Tb0.6Lu0.4CuSb2 is characterized by a room-temperature ML-estimated room-temperature thermal conductivity of 7.5 W/(m K).

This thesis concerns Rb2Sr3Te4, which has an ML-estimated thermal conductivity of 1.58 W/(m K).

DyBi8H4Pd5 shows an ML-estimated coefficient of thermal conductivity of around 5.3 W/(m K).

Datasheet — BaRuIrSe6
ML-estimated heat conductivity ........ 2.29 W/(m K)